Estimated by a model fitted to DFT

{"compound": "zinc-blende InP", "system": "complex of a single Mg atom replacing In and Ga on the P sublattice at nearest-neighbour separation", "method": "ML-predicted HSE06", "remark": "shallow levels aren't counted", "-1/-2 level, VBM-referenced [eV]": 1.29}
{"compound": "θ-Al2O3", "space_group": "C2/m", "system": "first-neighbour pair formed by an extra N atom between lattice sites and the Co_i defect", "method": "ML-HSE06", "pair binding energy at total charge 0 [eV]": 1.22}
{"compound": "rhombohedral LaAlO3", "system": "+1 state of the interstitial Ta atom", "method": "ML-predicted r2SCAN", "migration barrier [eV]": 1.56}
{"compound": "quartz (silicon dioxide)", "space_group": "P3_221", "system": "complex of a vanadium interstitial and As on the O site", "method": "ML-estimated hybrid DFT (HSE06)", "binding energy of the complex (positive means attraction) for neutral pair from neutral constituents [eV]": 3.81}
{"compound": "wurtzite GaN", "system": "V_N vacancy beside a Cu atom occupying a Ga site", "method": "ML-estimated HSE06", "binding energy of the -1 complex [eV]": 2.01}
{"compound": "Y3Al5O12", "space_group": "Ia-3d", "system": "Te migration by the interstitial mechanism, garnet, charge -2", "method": "ML-estimated r2SCAN", "migration barrier [eV]": 1.1}
{"compound": "C", "space_group": "Fd-3m", "system": "Mg on C's site next to vanadium (V, which isn't a vacancy) on C's site", "method": "ML-estimated HSE", "remark": "shallow levels aren't counted", "ε(0/-) − E_v [eV]": 2.49}
{"compound": "HfZrO4", "space_group": "Pc", "system": "Ga atom occupying a Zr site beside B in place of one Hf atom, an ordered alloy", "method": "estimated HSE06", "remark": "shallow levels aren't counted", "position of the -2/-4 level above the VBM [eV]": 5.3}
{"compound": "bixbyite Sc2O3", "system": "interstitial sodium beside an aluminum atom occupying a scandium site", "method": "ML-HSE06", "remark": "shallow levels aren't counted", "distance of the +2/+1 level below the conduction band [eV]": 5.41}
{"compound": "monoclinic HfO2", "space_group": "P21/c", "system": "In on Hf's site next to interstitial N", "method": "ML-HSE06", "remark": "shallow levels aren't counted", "transition level above valence band (-2/-4) [eV]": 3.92}
{"compound": "CdTe", "system": "Se on Te moving with a neighbouring V_Te, q = 0, zinc-blende", "method": "ML-estimated r2SCAN", "migration energy [eV]": 1.62}
{"compound": "litharge-type SnO", "system": "nearest-neighbor pair of a Sr_Sn substitution and Sr in place of one Sn atom", "method": "estimated HSE06", "Fermi-level-dependent binding energy at the conduction band's bottom [eV]": -0.06}